Formula	Symmetry	Method	Reflectance (dip in reflectance) [%]
Al3Zn3Rh8	R-3m	ML-r2SCAN meta-GGA	53.5
FeAgZn14	P4mm	ML-r2SCAN meta-GGA	68.9
LaSn11Cd	C2/m	ML-r2SCAN meta-GGA	71.9
InAu4Zn3	P4/mmm	ML-r2SCAN meta-GGA	73.1